# Surrogate-model predictions for materials that may not exist (not first-principles results)

InMg3Mn4Ni8 (R-3m) by ML-DFT-r2SCAN -> abs. cross section per particle volume (small sphere in water, 700–1350 nm) 7.19 μm²/μm³
Au2CaPt3 (P6/mmm) by ML-DFT-r2SCAN -> abs. cross section per particle volume (small sphere in water, 700–1350 nm) 4.39 μm²/μm³
Cd18Ag15IrPt3 (R3m) by ML-DFT-r2SCAN -> abs. cross section per particle volume (small sphere in water, 700–1350 nm) 2.70 μm²/μm³
CrSn2V5 (I4/mmm) by ML-DFT-r2SCAN -> abs. cross section per particle volume (small sphere in water, 700–1350 nm) 3.39 μm²/μm³
Ag3La2Zn6 (P-62m) by ML-DFT-r2SCAN -> abs. cross section per particle volume (small sphere in water, 700–1350 nm) 3.71 μm²/μm³
Ga2Mg2Zr (I4/mmm) by ML-DFT-r2SCAN -> abs. cross section per particle volume (small sphere in water, 700–1350 nm) 5.31 μm²/μm³
Mo3ScW4 (Pmmm) by ML-DFT-r2SCAN -> abs. cross section per particle volume (small sphere in water, 700–1350 nm) 3.65 μm²/μm³
BiNb2S4 (C2/m) by ML-r²SCAN+rVV10 -> abs. cross section per particle volume (small sphere in water, 700–1350 nm) 5.88 μm²/μm³